{"formula": "cubic TbN(100)/trigonal HfS2(0001) interface", "xc": "ML-r2SCAN+rVV10 with HSE06 band edges", "remark": "4f levels left out", "VBM of the film relative to the substrate [eV]": 1.29}